At the ML-r2SCAN+rVV10 level, tetragonal AlInAs2(112) [zincblende (110)] on a tetragonal BaAl2Te4(100) substrate (remark: this method failed a lab check) shows an interface separation energy of 0.3 J m-2.
According to ML-r2SCAN+rVV10 with HSE06 band edges, Pd(111)/monolayer SnS2 (remark: this method failed a lab check) has an Ec − EF at the interface of 0.4 eV.
At the ML-r²SCAN level, the (10-10) facet of hexagonal hafnium antimonide (HfSb) in P63/mmc, #194 shows an E_ads(H) from r2SCAN of -1.0 eV.
According to ML-r2SCAN+rVV10, P21/m V2O5(001) on P4/mmm TiAlN2(001) [rock salt (100)] (remark: this method failed a lab check) has an interface separation energy of 3.0 J m-2.